Machine-learning estimates, not calculations

| Compound | Theory | Ideal work of separation (W<sub>sep</sub>) [J/m^2] |
|---|---|---|
| P-31m Ta2N(10-10) on P63/mmc Tm(10-10) | surrogate r2SCAN+rVV10 | 3.6 |